Surrogate-model predictions

- quartz-type GeO2, extra, interstitial H atom paired with a H atom at an interstitial site: ML-HSE06 stabilization energy of the pair in H_i(-1) + H_i(+1) → H_i–H_i(0) 2.64 eV
- corundum (Al2O3), gallium on the aluminum site next to strontium on the aluminum site: ML-estimated HSE06 complex binding energy with E_F at the conduction band's bottom -0.48 eV
- rhombohedral LaAlO3, P on Al's site next to Zr on La's site: ML-estimated HSE06 binding energy (positive if they attract) (Fermi level at the valence band's top) 0.02 eV
- β-Ga2O3, As_Ga-In_Ga pair: surrogate HSE06 E_B (neutral) 0.05 eV
- alpha-quartz SiO2 in P3221, As on Si's site next to Te on O's site: surrogate HSE06 Fermi-level-dependent binding energy at the conduction band's bottom 1.15 eV
- wurtzite GaN in P63mc, N on Ga's site next to Sc on Ga's site: surrogate HSE06 binding energy of the neutral pair 0.51 eV
- HfZrO4 in Pc, substitutional Cd on the Zr site next to Y at a site normally held by Hf, an ordered alloy: estimated HSE06 neutral-state association energy 0.68 eV
- 4H-SiC, single Mg atom replacing Si adjacent to the Au_Si substitutional defect: estimated HSE06 complex binding energy for total charge -1 0.51 eV